Estimated by a model fitted to DFT

{"compound": "LaZn5 (0001) with a NbRh3 (100) overlayer", "method": "ML-estimated r²SCAN+rVV10", "interface separation energy [J/m²]": 4.2}
{"compound": "Nb21S8 (100) with an InBi (001) overlayer", "method": "ML-estimated r²SCAN+rVV10", "interface separation energy [J/m²]": 1.7}
{"compound": "La (111)/PbWO4 (101) (scheelite type) interface", "method": "ML-estimated r²SCAN+rVV10", "remark": "this method failed a lab check: a work of adhesion's change between two substrates", "work of interfacial separation per unit area [J/m²]": 1.6}
{"compound": "CaGe2O5 (10-1) with a NaScO2 (0001) overlayer", "method": "ML-estimated r²SCAN+rVV10", "interface separation energy [J/m²]": 0.7}
{"compound": "Pb (001)/TiO2 (001) (brookite structure) interface", "method": "ML-estimated r²SCAN+rVV10", "remark": "this method failed a lab check: a work of adhesion's change between two substrates", "work of interfacial separation per unit area [J/m²]": 0.4}
{"compound": "Pm-3n Nb3Sn(111) on Fm-3m Ag(111)", "method": "ML-estimated r²SCAN+rVV10", "interface separation energy [J/m²]": 2.4}
{"compound": "W2C (111) with an YZn (100) overlayer", "method": "ML-estimated r²SCAN+rVV10", "interface separation energy [J/m²]": 3.9}
{"compound": "Pm-3m SmRh(111) on I41/amd ThCl4(101)", "method": "ML-estimated r²SCAN+rVV10", "remark": "this method failed a lab check: work of separation", "interface separation energy [J/m²]": 1.2}
{"compound": "CuAu(101) on BaWO4(001) (scheelite structure)", "method": "ML-estimated r²SCAN+rVV10", "remark": "this method failed a lab check: a work of adhesion's change between two substrates", "work of interfacial separation per unit area [J/m²]": 0.6}
{"compound": "MgRh2O4 (100) with a TiC (100) overlayer", "method": "ML-estimated r²SCAN+rVV10", "remark": "this method failed a lab check: work of separation", "interface separation energy [J/m²]": 2.6}
{"compound": "F-43m TiPtGe(110) on Ama2 Sr2GeSe4(100)", "method": "ML-estimated r²SCAN+rVV10", "interface separation energy [J/m²]": 1.1}
{"compound": "I4/mcm CuAl2(101) on P63/mmc Pt2B(0001)", "method": "ML-estimated r²SCAN+rVV10", "interface separation energy [J/m²]": 3.8}
{"compound": "CuAl2 (211) with a TaTe2 (20-1) overlayer", "method": "ML-estimated r²SCAN+rVV10", "interface separation energy [J/m²]": 0.8}
{"compound": "BaBr2 (001) with a Zn2PN3 (100) overlayer", "method": "ML-estimated r²SCAN+rVV10", "interface separation energy [J/m²]": 0.5}
{"compound": "RbCl (100) with a SnO2 (100) overlayer", "method": "ML-estimated r²SCAN+rVV10", "interface separation energy [J/m²]": 0.4}
{"compound": "Fe (110)/Nb2O5 (111) (B-type pentoxide type) interface", "method": "ML-estimated r²SCAN+rVV10", "remark": "this method failed a lab check: a work of adhesion's change between two substrates", "work of interfacial separation per unit area [J/m²]": 1.6}
{"compound": "PaAs2 (001) with a Mg (0001) overlayer", "method": "ML-estimated r²SCAN+rVV10", "interface separation energy [J/m²]": 1.3}
{"compound": "Sc (0001)/BaO-terminated BaSnO3 (001) (cubic perovskite type) interface", "method": "ML-estimated r²SCAN+rVV10", "remark": "this method failed a lab check: a work of adhesion's change between two substrates", "work of interfacial separation per unit area [J/m²]": 1.5}
{"compound": "LaSn3 (111) with a Pt2Si3 (0001) overlayer", "method": "ML-estimated r²SCAN+rVV10", "interface separation energy [J/m²]": 2.1}
{"compound": "BaMg2Sb2 (0001) with a LaS (100) overlayer", "method": "ML-estimated r²SCAN+rVV10", "remark": "this method failed a lab check: work of separation", "interface separation energy [J/m²]": 1}
{"compound": "BaMg2Sb2 (0001) with a V (100) overlayer", "method": "ML-estimated r²SCAN+rVV10", "remark": "this method failed a lab check: work of separation", "interface separation energy [J/m²]": 1.8}
{"compound": "WS2 (0001) with a TaC (100) overlayer", "method": "ML-estimated r²SCAN+rVV10", "remark": "this method failed a lab check: work of separation", "interface separation energy [J/m²]": 0.6}
{"compound": "Pm-3m YB6(111) on Fd-3m ZnFe2O4(111)", "method": "ML-estimated r²SCAN+rVV10", "remark": "this method failed a lab check: work of separation", "interface separation energy [J/m²]": 1.6}
{"compound": "C2/c Cu6Sn5(001) on Pnnm CuSe2(010)", "method": "ML-estimated r²SCAN+rVV10", "interface separation energy [J/m²]": 1.2}
{"compound": "PbBr2 (001) with a NiAl (110) overlayer", "method": "ML-estimated r²SCAN+rVV10", "remark": "this method failed a lab check: work of separation", "interface separation energy [J/m²]": 0.5}
{"compound": "Y5Si3 (10-10) with a LaS (100) overlayer", "method": "ML-estimated r²SCAN+rVV10", "interface separation energy [J/m²]": 1.5}
{"compound": "YGa2 (0001) with a SmRh (110) overlayer", "method": "ML-estimated r²SCAN+rVV10", "interface separation energy [J/m²]": 2.5}
{"compound": "tetragonal MoO2 (101) with a Tm (10-10) overlayer", "method": "ML-estimated r²SCAN+rVV10", "interface separation energy [J/m²]": 4.4}
{"compound": "cubic CdS (100) with a Be (0001) overlayer", "method": "ML-estimated r²SCAN+rVV10", "remark": "this method failed a lab check: work of separation", "interface separation energy [J/m²]": 1.6}
{"compound": "hexagonal C (0001) with a V3Si (100) overlayer", "method": "ML-estimated r²SCAN+rVV10", "interface separation energy [J/m²]": 1}
{"compound": "CuBS2 (101) with a K2SnCl6 (100) overlayer", "method": "ML-estimated r²SCAN+rVV10", "interface separation energy [J/m²]": 0.4}
{"compound": "BaAgP (10-12) with a Li (110) overlayer", "method": "ML-estimated r²SCAN+rVV10", "remark": "this method failed a lab check: work of separation", "interface separation energy [J/m²]": 1.1}